A fitted model's guesses (not first-principles results).

ML-DFT-r2SCAN run on a-HfO2/largely disordered IrLu interface (remark: a learned potential made the glass; this method failed a lab check) finished: effective work function = 3.6 eV
ML-DFT-r2SCAN run on a-Al2O3/Re3Zr interface, with 7 O/nm² at the interface (remark: a learned potential made the glass; this method failed a lab check) finished: effective work function = 4.4 eV
ML-DFT-r2SCAN run on Nb3Tl on amorphous HfO2 (remark: a learned potential made the glass; this method failed a lab check) finished: effective work function = 3.9 eV
ML-DFT-r2SCAN run on a-Al2O3/BeNi interface (remark: a learned potential made the glass; this method failed a lab check) finished: effective work function = 4.0 eV
ML-DFT-r2SCAN run on a-Al2O3/largely disordered Lu3Nb interface (remark: a learned potential made the glass; this method failed a lab check) finished: effective work function = 3.3 eV
ML-DFT-r2SCAN run on BiTa on amorphous HfSiO4 with 7 O/nm² between them (remark: a learned potential made the glass; this method failed a lab check) finished: effective work function = 4.7 eV
ML-DFT-r2SCAN run on a-HfO2/Ir3Ru interface, with 2 O/nm² at the interface (remark: a learned potential made the glass; this method failed a lab check) finished: effective work function = 5.0 eV
ML-DFT-r2SCAN run on a-HfO2/Lu3Zr interface (remark: a learned potential made the glass; this method failed a lab check) finished: effective work function = 3.3 eV
ML-DFT-r2SCAN run on a-HfSiO4/CoHf interface (remark: a learned potential made the glass; this method failed a lab check) finished: effective work function = 4.0 eV
ML-DFT-r2SCAN run on a-ZrO2/crystalline Si3HfC4 interface (remark: a learned potential made the glass; this method failed a lab check) finished: effective work function = 4.1 eV
ML-DFT-r2SCAN run on a-Al2O3/Ru3Ca interface (remark: a learned potential made the glass; this method failed a lab check) finished: effective work function = 3.4 eV
ML-DFT-r2SCAN run on a-ZrO2/LaTi interface (remark: a learned potential made the glass; this method failed a lab check) finished: effective work function = 3.6 eV